ML-r²SCAN predicts that tetragonal calcium cobalt gold nitride Ca2CoAuN (No. 123) has an interband part of Im ε(ω) at a photon energy of 3 eV of 7.9.

ML-r²SCAN predicts that W2N (P63/mmc) has an interband part of Im ε(ω) at a photon energy of 3 eV of 16.3.

ML-r²SCAN gives Zr6CuPt5 (Immm) an interband part of Im ε(ω) at a photon energy of 3 eV of 7.43.

ML-r²SCAN gives cubic Nd2Y2Ga13Ag2 intermetallic (No. 225) an interband part of Im ε(ω) at a photon energy of 3 eV of 16.4.

ML-r²SCAN gives orthorhombic TaAl5Zr6 intermetallic (No. 71) an interband part of Im ε(ω) at a photon energy of 3 eV of 16.3.

ML-r2SCAN+rVV10 predicts that tetragonal La2InBi4 intermetallic (No. 115) has an interband part of Im ε(ω) at a photon energy of 3 eV of 17.4.

ML-r²SCAN predicts that orthorhombic Ba8Co2Pt3 intermetallic (No. 65) has an interband part of Im ε(ω) at a photon energy of 3 eV of 7.51.

ML-r²SCAN gives orthorhombic iron phosphide Fe2P3 (No. 71) an interband part of Im ε(ω) at a photon energy of 3 eV of 16.2.

ML-r²SCAN predicts that MnZn5Pt3W (P-4m2) has an interband part of Im ε(ω) at a photon energy of 3 eV of 14.8.

ML-r²SCAN predicts that monoclinic Hf3Al4Li2 intermetallic (No. 12) has an interband part of Im ε(ω) at a photon energy of 3 eV of 15.6.

ML-r²SCAN predicts that cubic HfCoPtAg intermetallic (No. 216) has an interband part of Im ε(ω) at a photon energy of 3 eV of 12.4.

ML-r²SCAN gives monoclinic SrMg2Sn2 intermetallic (No. 12) an interband part of Im ε(ω) at a photon energy of 3 eV of 20.1.